Estimates from a network trained on simulations for real and hypothetical materials.

Calculations on VNi3 on AlN(000-1) with ML-r2SCAN with HSE06 band edges (remark: this method failed a lab check) yield an n-type Schottky barrier height of 2.5 eV. With ML-r2SCAN+rVV10, we obtain for amorphous Sb33As17Se38Te12 (remark: a learned potential made the glass) a tensile modulus of 20 GPa. Calculations on non-crystalline ZrTeSe (atomic ratio Zr:Te:Se = 9:57:34) with ML-r2SCAN with HSE06's shift (remark: a learned potential made the glass; this method failed a lab check) yield a predicted optical band gap E_g from the Tauc plot of 0.7 eV. With ML-r2SCAN on a learned potential's paths, we obtain for Zn diffusion via vacancies in CZn3Zr3 in Fd-3m (path: the easiest) a migration barrier E_m of 0.8 eV.